Properties predicted by machine learning for materials that may not exist (not first-principles results)

Within ML-DFT-r2SCAN, H$_{3}$La$_{2}$N$_{3}$ in Pnma is found to have a hole eff. mass of 1.20 m_0.

the VN (100)–SnSe$_{2}$ monolayer interface was studied in ML-r2SCAN+rVV10, where its unrelaxed separation energy per unit area equals 0.88 J m-2.

Within ML-r2SCAN+rVV10, H$_{5}$N$_{7}$ in P2$_{1}$/c is found to have a hole eff. mass of 9.0 m_0.

the AgCa$_{2}$O$_{3}$ (010) surface in C2/c was studied in ML-DFT-r2SCAN, where its ionization energy equals 3.88 eV.